Estimates, from a fitted model

Columns: ML-estimated enthalpy of formation ΔH_f [eV/at.]; ML-estimated bulk modulus [gigapascals]
BrF (Cmcm) | -0.57 9.9
EuRh3 | -0.38 151
NdH2Br | -1.22 39.7
Sn0.52Y0.48S1.9 | -1.25 56
Br2O5 (P2_1/c) | 0.03 17.1
Sr3Ni5 | -0.10 54
Sb1.05P0.95 | -0.03 42.4
F6K2Sn | -2.98 26.3
ScBi | -0.89 60
Ba3Li3Fe6As7 | -0.65 56
HfPb5 | -0.14 53
PrZr2Cl11 (Ibam) | -2.21 17.2
PtCu4 | -0.10 172
Bi8P9 | -0.03 43.7
Mn7N10C4 | -0.35 109
Hg5Cu2 | 0.00 59